Rough figures, taken from calculations and perturbed at random

m-HfO2, In at a Hf site paired with Lu at a Hf site; approximate HSE06 (remark: the host may rearrange around In_Hf–Lu_Hf(0)); E_C − ε(0/-2): 4.44 eV